A fitted model's guesses for real and hypothetical materials (not first-principles results).

[ML-r2SCAN] V3La2(201) surface (P4/mbm): work function = 2.99 eV
[ML-r2SCAN+U] Y2O(FO4)2·8H2O (P-1): predicted band gap = 3.03 eV
[an ML model of the study of adsorption in HSE06 (starting from r2SCAN+rVV10's structures)] CaMn2Zn3Ru6(10-11) surface (P-3m1): adsorption energy of S by HSE06 = -2.63 eV
[ML-r2SCANh] KCeO2 (P63/mmc): static permittivity = 14.3
[ML-r2SCAN] Ca2Ti18Si15C4 (C2/m): plasma energy in r2SCAN = 2.04 eV
[ML-r2SCAN] glassy Si0.86Zr0.14O0.94N0.71 (remark: a learned potential made the glass): static dielectric constant = 7.7
[ML-r2SCAN+rVV10] RuAsSe (P42/mmc): energy of formation = -0.42 eV/atom
[ML-r2SCAN] ErVRu2 (P4/mmm): shear modulus = 72 GPa
[ML-HSE06] ZnPt3O6 (Cmmm), Cl on the O site (Cl_O) (remark: further charges may be stable): transition level above valence band (+1/0) = 0.89 eV
[ML-r2SCAN] W5ReGe12 (Cmme): shear modulus = 141 GPa
[ML-r2SCAN] melt-quenched amorphous Fe62Zr24Ta14 (at.%) (remark: a learned potential made the glass): density = 8.91 g/cm³
[ML-r2SCAN+rVV10] TaTiS4 (Pm): energy of formation = -1.35 eV/atom
[ML-r2SCAN with HSE06 band edges] double perovskite La2ZnPtO6, Li on the Zn site (Li_Zn), in the growth that favours it most (remark: further charges may be stable): formation energy with Fermi level in mid gap = -0.67 eV
[ML-r2SCAN] NaVWO6 (Cm): electronic permittivity by r2SCAN = 4.37
[an ML model of a learned potential] amorphous Ge22Se78: density = 3.93 g/cm³
[ML-r2SCAN] Sr2Ca3Fe10Rh20 (Pmc21): shear modulus = 57 GPa
[ML-r2SCAN] Ca3HgTe4 (P-43m), (210) surface: surface energy = 0.36 J/m2
[ML-r2SCAN] Sr3ZrNi (C2/m): predicted band gap = 0.00 eV
[ML-r2SCAN] AgAuP3 (C2/m), (001) surface: work function = 4.98 eV
[ML-r2SCAN] Sc4Ru2PtIn (R-3m), Ru and Pt on each other's sites, charge: 0: energy to exchange two nearby atoms = -0.10 eV
[ML-r2SCAN+rVV10] glassy As25Sb35Se38S2 (at.%) (remark: a learned potential made the glass): formation energy = -0.07 eV/atom
[ML-r2SCAN with HSE06 band edges] CsRbZrTe3 (P21/c), N on the Te site (N_Te), in the growth that favours it most (remark: further charges may be stable): formation energy with Fermi level in mid gap = 1.51 eV
[ML-r2SCAN with HSE06's shift] amorphous Al93Te7 oxide (remark: a learned potential made the glass; this method failed a lab check): predicted Tauc gap = 4.86 eV
[ML-r2SCAN with HSE06 band edges] AgTaO3 (Cm), O self-interstitial (O_i) (remark: further charges may be stable): transition level above valence band (+1/0) = 0.83 eV
[ML-r2SCAN] Zr5Sc15CoRu4Rh6 (Cm): plasma frequency = 2.23 eV
[ML-r2SCAN] glassy (SiO2)0.817(Ta2O5)0.183 (remark: a learned potential made the glass): predicted gap with tail states = 4.17 eV
[ML-r2SCAN+rVV10] Nd6Si4Ni4PbSe3 (P3m1) (remark: 4f levels left out): predicted band gap = 0.00 eV
[ML-HSE06+SOC] junction between HgMgSe (Hg fraction 0.1875) and InP, pseudomorphic on In0.625Al0.375As(001) (remark: this method failed a lab check): electron barrier from the first layer into the second = -0.24 eV
[ML-r2SCAN+rVV10 with HSE06 band edges] PbS (Fm-3m), Tl on Pb's site, in the growth that favours it most (remark: further charges may be stable): formation energy with Fermi level in mid gap = -0.22 eV
[ML-r2SCAN] glassy SnO2–ZnO (86 mol% SnO2, 14 mol% ZnO) (remark: a learned potential made the glass): static dielectric constant = 14.7
[ML-r2SCAN with HSE06's shift] glassy La28Ge26P15S31 (at.%) (remark: a learned potential made the glass; this method failed a lab check): predicted Tauc gap = 1.73 eV
[ML-HSE06 on a learned potential's paths] Zn3WN4 (P-43m), W migration by the vacancy mechanism, charge: 2, path: the easiest: migration barrier = 2.87 eV